Ca5InAu6 in Immm by ML-r2SCAN => ratio of absorption cross-section to particle volume for a small sphere suspended in water at wavelengths of 700 to 1350 nm 4.3 μm²/μm³